Estimates, from a fitted model

For each compound: ML-estimated fundamental band gap [eV]; ML-estimated thermal conductivity [W/(m K)]; ML-estimated hardness [GPa]
YKSiS4 = 3.63 1.58 2.45
AgPS = 1.51 1.03 1.90
Ca0.2Cu0.3PSe3 = 1.68 1.43 1.73
Bi7O5F9.9Al1.1 = 3.65 0.84 3.20
Hg3Na2Ge4Se2S8 = 2.47 0.56 1.49
Cr4BaCs2Se8 = 1.00 0.85 2.48
Cu2.91Ni0.09NO0.396 = 1.58 3.42 2.93
PbCoS2O6 = 3.51 1.62 2.94
RhSr6N5 = 0.36 2.35 4.32
MgNaP = 1.88 4.54 3.19
CaNS2Ta = 1.44 2.75 5.0
SnZnK2O4 = 3.50 3.15 3.49
Cs2Sn0.91In0.25I5.75 = 1.16 0.333 0.66
NaGaGeSe4 = 2.46 1.20 2.30
K7Ba3S24P7 = 3.28 0.85 1.21
AgSrSb3S6 = 1.56 0.62 1.19